ML estimates for known or invented materials:

ML-r2SCAN with HSE06's shift gives amorphous Te-S-Si (23 at.% S and 7 at.% Si, balance Te) (remark: a learned potential made the glass; this method failed a lab check) a predicted Tauc gap of 0.6 eV.